Machine-learning estimates, not calculations

Within estimated hybrid DFT (HSE06), the Ca–Sn complex (Ca_Al–Sn_Al) in alpha-Al₂O₃ [R3̄c] (remark: shallow levels aren't counted) is found to have a transition level above valence band (+2/+1) of 0.32 eV.
The P–K complex (P_Si–Kᵢ) in α-quartz SiO₂ was studied in ML-estimated hybrid DFT (HSE06), where its binding energy (positive if they attract) (P_Si(+1) + K_i(+1) → P_Si–K_i(+2)) equals -1.16 eV.
Within ML-DFT (r2SCAN), Cdᵢ diffusion in monoclinic ZrO₂ (q=+2) is found to have a migration barrier of 2.38 eV.
Within surrogate hybrid DFT (HSE06), the Cl–Fe complex (Clᵢ–Feᵢ) in c-Si (remark: shallow levels aren't counted) is found to have a transition level above valence band (+1/0) of 0.98 eV.